Values estimated by a neural network for known or invented materials (not simulated directly):

With ML-r2SCAN with HSE06 band edges, we obtain for Sc(Hf) in HfO₂ (hafnium dioxide) (Pbcn) (in the growth regime where the defect forms most readily) (remark: further charges may be stable) an E_form at the VBM (q = +1) of 1.37 eV. Calculations on Mgᵢ in CdMgSe₂ (Pmc2₁) (in the growth regime where the defect forms most readily) with ML-r2SCAN+rVV10 with HSE06 band edges (remark: further charges may be stable) yield an E_form at the VBM (q = +1) of 0.61 eV. With ML-r2SCAN+rVV10 with HSE06 band edges, we obtain for B(Al) in AlLi₃As₂ (I4̄2d) (in the growth regime where the defect forms most readily) (remark: further charges may be stable) an E_form at the VBM (q = +1) of 1.66 eV. With ML-r2SCAN+rVV10 with HSE06 band edges, we obtain for V(Br) in Bi₆Ag₄CaSe₁₀Br₄ (P4̄3m) (in the growth regime where the defect forms most readily) (remark: further charges may be stable) an E_form at the VBM (q = +1) of -0.07 eV. Calculations on V(Ge) in HgCu₂GeS₄ (I4̄2m) (in the growth regime where the defect forms most readily) with ML-r2SCAN with HSE06 band edges (remark: further charges may be stable) yield an E_form at the VBM (q = +1) of 2.74 eV. With ML-r2SCAN+rVV10 with HSE06 band edges, we obtain for Cuᵢ in AlSb (aluminium antimonide) (P6₃mc) (in the growth regime where the defect forms most readily) (remark: further charges may be stable) an E_form at the VBM (q = +1) of 0.73 eV. Calculations on Hᵢ in AgBaP₃O₉ (P2₁2₁2₁) (in the growth regime where the defect forms most readily) with ML-r2SCAN with HSE06 band edges (remark: further charges may be stable) yield an E_form at the VBM (q = +1) of -0.79 eV. With ML-r2SCAN with HSE06 band edges, we obtain for Hᵢ in Mg₂BaTe₃ (P3̄m1) (in the growth regime where the defect forms most readily) (remark: further charges may be stable) an E_form at the VBM (q = +1) of 0.95 eV.